ML-r²SCAN+D4 predicts that a (100) slab of Ti2Nb4Cu12BSe17 [No. 1] has a surface formation energy of 0.41 J m⁻².
an ML model of a dielectric-dependent hybrid + SOC gives the LaSc0.5Y0.5O3–PbZrO3 heterointerface on a (001) Sr0.5Pb0.5ZrO3 substrate (remark: this method failed a lab check) a ΔEv (first layer relative to the second layer) of -0.81 eV.
ML-r2SCAN predicts that an amorphous SiO2/HfO2 gate stack with 3.6×10¹⁴ cations/cm² in its SrO_x dipole layer (remark: a learned potential made the glass; this method failed a lab check; the HfO2 is largely crystalline) has a Vt shift of -1.148 V.
ML-HSE06 predicts that La8Ga3FeRh4O24 [No. 14] has a high-frequency dielectric constant ε∞ of 5.39.
ML-r²SCAN+rVV10 with HSE06 band edges predicts that a film of V (110) on pseudobrookite-type Ta3N5 (110) has an n-SBH of 0.24 eV.
ML-HSE06 gives Zr2CrPtBi2 [No. 122] an estimated bandgap energy of 0.62 eV.
ML-r²SCAN+rVV10 predicts that BaCa3Se4 [No. 166] has an estimated bandgap energy of 2.21 eV.
ML-r2SCAN predicts that the Li_Ru + Ru_Li antisite pair in Li2RuNbO6 [No. 13] (charge: 0) has a defect formation energy E_form of a closely spaced antisite pair of 1.66 eV.
ML-HSE06 predicts that Sn on Si's site in Sn15SiH64 [P1] (remark: further charges may be stable) has a transition level ε(-1/0) measured from the VBM of 4.47 eV.
ML-r2SCAN predicts that W2O2Te [No. 187] has a shear modulus G of 57 GPa.
ML-r²SCAN+rVV10 predicts that ML ZrSe2 supported on ZrSiTe has an unrelaxed separation energy per unit area of 0.27 J m⁻².
ML-HSE06 predicts that the (010) surface of C9H5N3 [P21/c] (from the bulk band edges) has a valence band maximum below the vacuum level of 6.16 eV.
ML-HSE06 gives MgZnSnO4 [No. 74] a high-frequency dielectric constant ε∞ of 3.48.
ML-RPBE predicts that a (100) slab of IrSi2 [No. 64] has a ΔE_ads(CO) at the RPBE level of -0.84 eV.
ML-r²SCAN+rVV10 gives glassy AlZnOxNy (Al:Zn = 68:32, O:N = 80:20) (remark: a learned potential made the glass) an E-modulus of 142 GPa.
ML-HSE06 + SOC gives the In0.125Al0.875As0.0625P0.9375–Al0.9375Ga0.0625As heterointerface on a (001) GaAs substrate (remark: this method failed a lab check) a ΔEv (first layer relative to the second layer) of -0.31 eV.